Learned estimates of DFT results (not calculations)

With ML-HSE06 + SOC, we obtain for the AlP/Ga$_{0.5}$Al$_{0.5}$P heterojunction on Al$_{0.625}$Ga$_{0.375}$P(110) (remark: this method failed a lab check) an electron barrier from the first layer into the second of 0.3 eV.

Calculations on U$_{2}$VO$_{6}$ (P4$_{2}$/mnm) with ML-r2SCAN+U yield a hole mass of 7 m_e.